ML-r2SCAN predicts that PdPtGa$_4$ in P4/mmm has a bulk resistivity at room temperature of 11.4 μΩ-cm.
ML-r2SCAN+rVV10 with HSE06 band edges predicts that Ho$_2$O$_2$Se(01-11) [P-3m1] on TiO$_2$(100) [P4$_2$/mnm], fit 2 (remark: 4f levels left out) has a ΔE$_v$ (film relative to the substrate) of 2.50 eV.
ML-r2SCAN+rVV10 with HSE06 band edges predicts that monolayer SnO on TiSe2 (remark: this method failed a lab check) has an E$_c$ − E$_F$ at the interface of 3.02 eV.
ML-r2SCAN+rVV10 gives amorphous Lu-Zr-Ta-Al-O (cation ratio Lu:Zr:Ta:Al = 46:28:18:8) (remark: a learned potential made the glass) a ΔE$_{form}$ of -3.58 eV atom⁻¹.
ML-r2SCAN+rVV10 gives KI(110) [Fm-3m]/6H SiC(0001)A, fit 2 (remark: this method failed a lab check) a separation work of 0.73 J/m^2.
ML-r2SCAN predicts that AgGaMo2O8 in P-3m1 has an effective mass of electrons of 4.3 m_e.
ML-r2SCAN+rVV10 predicts that single-layer WS$_2$ contacted by ZrN(100) has an unrelaxed work of adhesion of 1.05 J/m^2.
ML-r2SCAN+rVV10 with HSE06 band edges predicts that single-layer GeSe contacted by graphite (remark: this method failed a lab check) has an E$_c$ − E$_F$ at the interface of 1.40 eV.